Estimates from a network trained on simulations for possibly hypothetical materials (not first-principles results):

amorphous Si₃₀.₁B₉.₆Sr₂.₁O₂₀.₉N₃₇.₂ by ML-r2SCAN+rVV10 (remark: a learned potential made the glass) => density 2.76 g/cm³
SnGaAgSeS₃ (P1, triclinic) by ML-HSEsol => estimated band gap 2.24 eV
Ag2ZnP2S6 (Pna21) by ML-r2SCAN+rVV10 => hole mass 1.64 m_e
amorphous Si₂₇.₆Al₁₀.₅B₂.₄O₂₉.₁N₃₀.₃ by ML-r2SCAN with HSE06's shift (remark: a learned potential made the glass; this method failed a lab check) => estimated Tauc gap 5.13 eV